Machine-learning estimates for known or invented materials (not calculations).

ML-r²SCAN+rVV10 run on CsHg₅Br₁₁ (space group C2/m) finished: electron band mass = 0.42 m_e
ML-r²SCAN+rVV10 run on TlSbSe3 (space group Pnma) finished: electron band mass = 0.41 m_e
ML-r2SCAN run on Gd₂ZrWO₇ (space group P4̄2m) finished: electron band mass = 1.74 m_e
ML-r²SCAN+rVV10 run on BiAlSeCl₄ (space group I4̄) finished: electron band mass = 2.8 m_e
ML-r2SCAN run on La₃Ga₃B₂S₆O₆ (space group Pm) finished: electron band mass = 1.17 m_e
ML-r²SCAN+rVV10 run on Ge₄Bi₃AsSe₁₀ (space group Cmc2₁) finished: electron band mass = 0.40 m_e
ML-r²SCAN+rVV10 run on Ba₂TiTe₄ (space group P2₁/m) finished: electron band mass = 1.67 m_e
ML-r²SCAN+rVV10 run on AgMgBeAlSe₄ (space group I4̄) finished: electron band mass = 0.218 m_e
ML-r²SCAN+rVV10 run on NaGaI2Br2 (space group C2) finished: electron band mass = 0.87 m_e
ML-r2SCAN run on La₂MgPdO₆ (space group P1̄) finished: electron band mass = 1.53 m_e
ML-r2SCAN run on CsHg₃S₃ (space group Ima2) finished: electron band mass = 0.43 m_e
ML-r2SCAN run on Fr2GeMo3O12 (space group R-3m) finished: electron band mass = 2.27 m_e
ML-r2SCAN run on Y3Bi5O12 (space group I-43m) finished: electron band mass = 2.61 m_e
ML-r²SCAN+U run on K2Co2PdO6 (space group C2/m) finished: electron band mass = 2.76 m_e
ML-r²SCAN+rVV10 run on C₇H₇NS₅ (space group P2₁/c) finished: electron band mass = 4.0 m_e
ML-r2SCAN run on GeC (space group P3m1) finished: electron band mass = 0.31 m_e
ML-r²SCAN+U+rVV10 run on CsKRb₂Na₂Mn₃I₁₂ (space group P2₁/m) finished: electron band mass = 2.06 m_e
ML-r²SCAN+rVV10 run on RbAuBr₄ (space group P4₂/mnm) finished: electron band mass = 1.21 m_e
ML-r²SCAN+rVV10 run on TlSb₂AuSe₄ (space group P6̄2m) finished: electron band mass = 0.257 m_e
ML-r²SCAN+rVV10 run on KInTe (space group Pnma) finished: electron band mass = 0.38 m_e
ML-r²SCAN+rVV10 run on Na6HgCl8 (space group P63/mmc) finished: electron band mass = 0.75 m_e
ML-r2SCAN run on SrCdOSe (space group P63mc) finished: electron band mass = 0.216 m_e
ML-r²SCAN+rVV10 run on Pb₄CdSe₅ (space group R3̄m) finished: electron band mass = 0.194 m_e
ML-r²SCAN+rVV10 run on Ba₂SnS₄ (space group Pnma) finished: electron band mass = 0.67 m_e